Rough figures, taken from calculations and perturbed at random

{"formula": "monoclinic HfO2", "sg": "P21/c", "case": "Si on Hf's site next to interstitial Li", "xc": "approximate DFT-HSE06", "transition level above valence band (+1/-1) [eV]": 4.42}
{"formula": "4H-carborundum", "case": "O_i-Ga_Si pair", "xc": "approximate DFT-HSE06", "transition level above valence band (-1/-3) [eV]": 3.15}